Surrogate-model predictions

{"formula": "bixbyite yttrium sesquioxide", "case": "Hf hopping between interstitial positions, charge state +4", "xc": "ML-estimated r2SCAN", "migration barrier [eV]": 2.05}
{"formula": "TaC", "sg": "Fm-3m", "case": "Pd migration by the vacancy mechanism, rock-salt, on Ta's site, paired with a vacancy of Ta", "xc": "ML-estimated r2SCAN", "migration barrier [eV]": 4.22}
{"formula": "rhombohedral yttrium oxide fluoride", "case": "Mn hopping between interstitial positions, charge state 0", "xc": "surrogate r2SCAN", "migration barrier [eV]": 1.92}
{"formula": "bixbyite scandium sesquioxide", "case": "W hopping between interstitial positions, charge state +3", "xc": "estimated r2SCAN", "migration barrier [eV]": 2.33}
{"formula": "4H-carborundum", "case": "V_Si-mediated Mn_Si diffusion, charge state +3", "xc": "estimated r2SCAN", "migration barrier [eV]": 5.24}
{"formula": "ZnSe", "sg": "F-43m", "case": "Hf migration by the interstitial mechanism, zinc-blende, charge +1", "xc": "surrogate HSE06", "migration barrier [eV]": 1.56}
{"formula": "garnet Y3Al5O12", "case": "Br hopping between interstitial positions, charge state +1", "xc": "ML-predicted r2SCAN", "migration barrier [eV]": 0.72}
{"formula": "monoclinic hafnium(IV) oxide", "case": "B hopping between interstitial positions, charge state +1", "xc": "ML-estimated HSE06", "migration barrier [eV]": 1.34}
{"formula": "tetragonal zirconium(IV) oxide", "case": "V_O-mediated S_O diffusion, charge state 0", "xc": "ML-predicted HSE06", "migration barrier [eV]": 2.88}
{"formula": "zinc blende ZnS", "case": "Ge hopping between interstitial positions, charge state +2", "xc": "ML-estimated r2SCAN", "migration barrier [eV]": 0.89}
{"formula": "bulk 2H-tungsten(IV) selenide", "case": "Pd hopping between interstitial positions, charge state 0", "xc": "surrogate r2SCAN", "migration barrier [eV]": 1.04}
{"formula": "diamond-cubic carbon", "case": "O hopping between interstitial positions, charge state 0", "xc": "ML-r2SCAN", "migration barrier [eV]": 4.05}